Values estimated by a neural network for known or invented materials:

Formula  Space group  Method  Result
AgHf4Sb3  R-3m  ML-r2SCAN  bulk modulus B 106 GPa
CaMn4Cl12  Im-3m  ML-r2SCAN+U  plasmonic figure of merit −ε′/ε″ at 633 nm 0.02
AmPO4  I4_1/a  ML-r2SCAN  energy of formation including the spin-orbit interaction -3.01 eV/atom
NbGa5O10  Cmcm  ML-r2SCAN+rVV10  calculated density 5.61 g/cm^3